Estimated by a model fitted to DFT

1. bixbyite In2O3 in Ia-3, C on O's site next to S on O's site: ML-estimated HSE06 charge-neutral pair binding energy 0.86 eV
2. α-Al2O3, extra Mn atom between lattice sites in the first coordination shell of Sn substituting for Al: ML-predicted HSE06 defect-pair binding energy for Sn_Al(+1) + Mn_i(0) → Sn_Al–Mn_i(+1) 0.57 eV
3. polar orthorhombic HfO2, nearest-neighbour configuration of C at an interstitial site and substitutional Te on the O site: surrogate HSE06 binding energy (positive if they attract) (Te_O(+2) + C_i(+4) → Te_O–C_i(+6)) -0.89 eV
4. wurtzite GaN in P63mc, In-on-Ga substitution directly beside K at an interstitial site: ML-HSE06 energy gain upon In_Ga(0) + K_i(+1) → In_Ga–K_i(+1) 0.08 eV
5. diamond, first-neighbour pair formed by As on the C sublattice and the N interstitial: ML-predicted HSE06 binding energy evaluated at the valence band's top -0.88 eV
6. HfZrO4 in Pc, Zn replacing a Hf atom beside an As atom occupying a Zr site, an ordered alloy: ML-HSE06 binding energy in the neutral charge state 3.37 eV
7. wurtzite ZnO in P63mc, Na_Zn substitution beside substitutional calcium on the zinc sublattice: surrogate HSE06 binding energy of the neutral pair 0.08 eV
8. wurtzite AlN in P63mc, Cd on Al's site next to Zn on Al's site: surrogate HSE06 pair binding energy at total charge -1 0.27 eV
9. bixbyite Y2O3, interstitial Li and Sc substituting for Y side by side: surrogate HSE06 defect-pair binding energy for Sc_Y(0) + Li_i(+1) → Sc_Y–Li_i(+1) 0.25 eV
10. c-Si, As_Si-Cu_i complex: ML-HSE06 charge-conserving binding energy for As_Si(+1) + Cu_i(0) + e⁻ → As_Si–Cu_i(0) 0.43 eV
11. h-BN in P63/mmc, Mg substituting for B next to P replacing a N atom: ML-HSE06 pair binding energy (Mg_B(0) + P_N(0) → Mg_B–P_N(0)) 1.41 eV
12. zinc-blende BAs, nearest-neighbor pair of interstitial H and an Y_B substitution: ML-predicted HSE06 binding energy (positive if they attract) (Fermi level at mid-gap) 0.49 eV
13. zinc-blende InP, C replacing an In atom paired with a Sr_In substitution: ML-estimated HSE06 binding energy when E_F lies at mid-gap 0.87 eV
14. germanium, Au substituting for Ge directly beside a single Cr interstitial: ML-predicted HSE06 charge-neutral pair binding energy 1.88 eV
15. β-Si3N4, Ge occupying one Si site paired with Zr occupying one Si site at nearest-neighbour distance: ML-estimated HSE06 binding energy for Ge_Si(0) + Zr_Si(0) → Ge_Si–Zr_Si(0) -0.05 eV
16. fluorite CeO2, Hf substituting for Ce paired with Li on the Ce site: ML-HSE06 binding energy in the neutral charge state 0.53 eV
17. rutile SnO2, B_Sn-Cu_i pair: ML-HSE06 energy lowering upon pairing, B_Sn(-1) + Cu_i(+1) → B_Sn–Cu_i(0) 1.62 eV
18. 3C-SiC, Al on Si's site next to N on C's site: ML-HSE06 neutral binding energy 2.94 eV
19. CaF2 in Fm-3m, C_F-N_F complex: ML-predicted HSE06 association energy for C_F(+1) + N_F(-1) → C_F–N_F(0) 4.38 eV
20. monoclinic ZrO2, interstitial manganese beside potassium on the zirconium site: surrogate HSE06 Fermi-level-dependent binding energy at the conduction band's bottom -0.17 eV
21. α-quartz SiO2, single P atom replacing O as a nearest neighbour of the H_i defect: ML-HSE06 binding energy (positive if they attract) (P_O(0) + H_i(+1) → P_O–H_i(+1)) 1.08 eV